Values estimated by a neural network for possibly hypothetical materials

Crystal; Space group; System; Functional; Result
Al4Si2As2Se5; #4; -; ML-r2SCAN+rVV10; m_e* 0.7 m0
YCrWO6; #163; Cr and W on each other's sites, charge: 0; ML-r2SCAN+U; defect formation energy E_form of a closely spaced antisite pair 1.7 eV